# Output of a DFT surrogate for possibly hypothetical materials (not first-principles results)

Q: What does ML-r²SCAN+rVV10 give for monolayer BiOBr on IrTe2?
A: The work of adhesion W_adh for rigid separation is 0.23 J m⁻².

Q: What does ML-r²SCAN+rVV10 give for monolayer GaTe on Rh(100)?
A: The work of adhesion W_adh for rigid separation is 1.64 J m⁻².

Q: What does ML-r²SCAN+rVV10 give for monolayer SnS2 supported on VTe2?
A: The work of adhesion W_adh for rigid separation is 0.26 J m⁻².

Task: estimate the ML-r²SCAN+rVV10 result for monolayer Bi2Se3 supported on VS2.
Answer: work of adhesion W_adh for rigid separation 0.27 J m⁻²

Q: What does ML-r²SCAN+rVV10 give for monolayer ZrNCl supported on Ru(10-10)?
A: The work of adhesion W_adh for rigid separation is 0.59 J m⁻².

Q: What does ML-r²SCAN+rVV10 give for monolayer Bi2Se3 supported on Ti3C2Cl2?
A: The work of adhesion W_adh for rigid separation is 0.23 J m⁻².

Task: estimate the ML-r²SCAN+rVV10 result for monolayer WS2 supported on ZrSiTe.
Answer: work of adhesion W_adh for rigid separation 0.28 J m⁻²

Task: estimate the ML-r²SCAN+rVV10 result for monolayer PbI2 supported on Nb2CS2.
Answer: work of adhesion W_adh for rigid separation 0.21 J m⁻²

Task: estimate the ML-r²SCAN+rVV10 result for monolayer MoTe2 supported on NiAl(110).
Answer: work of adhesion W_adh for rigid separation 0.78 J m⁻²

Task: estimate the ML-r²SCAN+rVV10 result for monolayer TiS3 on Ru(0001).
Answer: work of adhesion W_adh for rigid separation 3.02 J m⁻²

Task: estimate the ML-r²SCAN+rVV10 result for monolayer MoSSe (Se side down) supported on As(0001).
Answer: work of adhesion W_adh for rigid separation 0.26 J m⁻²

Q: What does ML-r²SCAN+rVV10 give for monolayer Sb2Te3 on CoSi2(111)?
A: The work of adhesion W_adh for rigid separation is 0.66 J m⁻².